Estimates, from a fitted model

Columns: ML-estimated ΔH_f [eV per atom]; ML-estimated rigidity modulus [gigapascals]
AgSiNO -1.3 47.6
KPrCl4 (Pnma) -2.6 11.3
YbSi2 -0.55 50.0
Y5Re10Bi3As29 -0.40 72
Ba0.2Ca0.8Mg2 -0.12 19.2
Tb5Sb3 -1.1 37.9
K2Tb3Cu2Br9Cl6 -1.8 8.3
Sr2Y2S3O10 -2.7 29.9
Cs4K2Sn2OsBr18 -1.3 5.1
SrY2CuO5 (Pnma) -3.1 65
Ag2SeS3 (P2_1/c) -0.10 10.9
La4Ti2Cu3O13 -2.9 74
Ca2Te3O8 -2.0 20.7
F16LiRb3Yb4 -3.9 26.8
AlMo6S8 -0.8 31.4
Sr3Sb2 -1.1 19.1
Li4SnCdS4 -1.1 21.9
PdSi2 -0.33 46.9
Y3FeS6 -1.9 30.5
InPbBr5 -1.0 7.2
LaGa -0.66 30.7
Ca2.3Er0.055F0.7 (Fm-3m) -1.4 13.9
SrBr2(H2O)2 -1.5 12.9
Ta5S8 -1.2 64
DyW2 0.04 66
Rb11Tb3TeBr24 -1.9 6.3
ReSi3 -0.27 161
Mn4Ga11 -0.16 53
CsBr3 -1.1 3.78
Cl5Si3 -1.1 6.4
In3GaO6 -2.0 71
Rb2IBr -1.9 5.7